According to ML-r²SCAN, the a-SiO2/a-HfO2 interface with Sm–Ta oxide interlayer (cation ratio 50:50) (remark: a learned potential made the glass; this method failed a lab check; the HfO2 is largely crystalline) has a ΔV_th of -0.246 V.
At the ML-r²SCAN level, Hf2Pt2GaSb (space group No. 122) shows an effective mass (holes) of 0.80 m_e.
At the ML-HSE06 with spin–orbit coupling level, ZnSe/AlP0.9375Sb0.0625 on ZnS0.6875Se0.3125(001) (remark: this method failed a lab check) shows an E_c(AlP0.9375Sb0.0625) - E_c(ZnSe) of -0.35 eV.
At the ML-r2SCAN with HSE06 band edges level, a Sr atom occupying a Sn lattice site in TiSn7O16 (space group No. 71) (remark: further charges may be stable) shows a (−/0) thermodynamic transition level above the valence band edge of 0.70 eV.
At the ML-r2SCAN+rVV10 level, monolayer PdSe2 in contact with TiSe2 shows an unrelaxed work of adhesion of 0.28 J m-2.
According to ML-r2SCAN+rVV10, K3AcCl6 (space group No. 14) has a predicted electronic band gap of 6.04 eV.
According to ML-r²SCAN, the Au5Sn/N-terminated diamond(001) metal-semiconductor junction has an areal energy density of the interface of 3.72 J m-2.
According to ML-r²SCAN, amorphous germanium-selenium-sulfur (12 at.% Ge, 59 at.% Se and 29 at.% S) (remark: a learned potential made the glass) has a dielectric constant κ (static) of 6.67.
At the ML-r2SCAN+rVV10 level, Bi2Te3(0001) on a Sr2Ge(100) substrate (remark: this method failed a lab check) shows a separation work of 0.87 J m-2.
According to ML-r2SCAN+U and HSE06, gallium trifluoride (GaF3) (space group No. 227) has a static dielectric constant ε_0 of 5.04.
At the ML-r2SCAN+rVV10 level, P21/c Pt5Se4(001) on Pm-3m Mg3NF3(100) (remark: this method failed a lab check) shows a separation work of 0.78 J m-2.
According to ML-r2SCAN+rVV10, a-Si28.4Li12.7La2.6O34.9N21.4 (remark: a learned potential made the glass) has a formation energy E_f of -2.21 eV/atom.